Estimates for ideal, clean interfaces

monoclinic TaSb2(10-1) on top of rhombohedral CsGeI3(11-20) by estimated r2SCAN+rVV10 (remark: this method failed a lab check: work of separation) -> work of interfacial separation 0.3 J/m²
orthorhombic Pt2Ge3(001) on top of orthorhombic Nb3B4(001) by estimated r2SCAN+rVV10 -> work of interfacial separation 3.6 J/m²